WIn2N4(11-2) surface (P21/c, no. 14) (from the bulk band edges) was studied in ML-hybrid DFT (HSE06), where its E_vac − E_VBM equals 6.33 eV.